Estimated by a model fitted to DFT

orthorhombic PdSe2(001) deposited on rhombohedral BaTiO3(11-20)
functional: ML-r²SCAN+rVV10
separation work: 0.44 J/m2

rhombohedral RbPrSe2(0001) deposited on tetragonal Dy2O2Te(101)
functional: ML-r²SCAN+rVV10
separation work: 0.4 J/m2